BaRaY3O3 [P31m, trigonal] / ML-DFT-HSE06 / predicted band gap: 0.00 eV
CrGa7Si8O28 [P1] / ML-DFT-r2SCAN / bulk modulus: 141 GPa